Estimates for ideal, clean interfaces

ML-estimated r2SCAN+rVV10 run on hexagonal Zr₅Al₃C(0001) with a rhombohedral PdCoO₂(01-15) overlayer finished: separation work = 4.32 J/m2
ML-estimated r2SCAN+rVV10 run on hexagonal Ho(10-10) with a hexagonal LaCu₂(10-11) overlayer finished: separation work = 2.36 J/m2
ML-estimated r2SCAN+rVV10 run on film of Pd(001) on CaCO₃(10−14) (calcite type) (remark: this method failed a lab check: a work of adhesion's change between two substrates) finished: ideal work of separation (W_sep) = 0.77 J/m2
ML-estimated r2SCAN+rVV10 run on Fd-3m YNi2(110) on P63/mmc ZrNi3(10-10) finished: separation work = 3.95 J/m2
ML-estimated r2SCAN+rVV10 run on film of Ce(001) on LiF(001) (rock salt type) (remark: this method failed a lab check: a work of adhesion's change between two substrates) finished: ideal work of separation (W_sep) = 0.37 J/m2
ML-estimated r2SCAN+rVV10 run on orthorhombic Rb₂ZnCl₄(001) with an orthorhombic Mo₂C(101) overlayer (remark: this method failed a lab check: work of separation) finished: separation work = 0.76 J/m2
ML-estimated r2SCAN+rVV10 run on P6422 TaSi2(10-11) on P6222 NbGe2(10-11) finished: separation work = 3.7 J/m2
ML-estimated r2SCAN+rVV10 run on cubic V₃Ge(110) with an α-MoGe₂(001) overlayer finished: separation work = 4.56 J/m2
ML-estimated r2SCAN+rVV10 run on R-3 CrI3(0001) on R-3m KYS2(0001) finished: separation work = 0.27 J/m2
ML-estimated r2SCAN+rVV10 run on orthorhombic GdAlO₃(100) with a rhombohedral KPrO₂(10-14) overlayer finished: separation work = 1.03 J/m2
ML-estimated r2SCAN+rVV10 run on trigonal BaMg₂P₂(10-11) with a MAX-phase V₂GaC(10-10) overlayer (remark: this method failed a lab check: work of separation) finished: separation work = 1.06 J/m2
ML-estimated r2SCAN+rVV10 run on triclinic Nb₂Se₉(001) with a tetragonal AlInP₂(100) [zincblende (110)] overlayer finished: separation work = 0.46 J/m2
ML-estimated r2SCAN+rVV10 run on half-Heusler LiAlGe(110) with a rock-salt TbAs(100) overlayer (remark: this method failed a lab check: work of separation) finished: separation work = 1.11 J/m2
ML-estimated r2SCAN+rVV10 run on film of K(110) on ZrN(110) (rock salt type) (remark: this method has passed no lab check, and failed one on pairs that react) finished: ideal work of separation (W_sep) = 0.96 J/m2
ML-estimated r2SCAN+rVV10 run on SiO₂(101) (I-42d) with a tetragonal Sr₄As₂O(101) overlayer finished: separation work = 2.64 J/m2
ML-estimated r2SCAN+rVV10 run on Fm-3m AgCl(100) on C2/m In2Ge2O7(110) finished: separation work = 0.75 J/m2